{"compound": "SrAgCuSiSe₄", "space_group": "I-4, #82", "method": "ML-r²SCAN", "cohesive energy Ec [eV per atom]": 3.78}
{"compound": "Ti7Te15SO57", "space_group": "I4/mmm", "method": "ML-r2SCAN+rVV10", "cohesive energy Ec [eV per atom]": 4.53}
{"compound": "ordered Al₂.₅Ga₀.₅Fe₅Ge₂", "space_group": "P-3m1, #164", "method": "ML-r²SCAN", "cohesive energy Ec [eV per atom]": 4.22}
{"compound": "La3YZr9Pd3", "space_group": "P4/mmm", "method": "ML-r²SCAN", "cohesive energy Ec [eV per atom]": 5.20}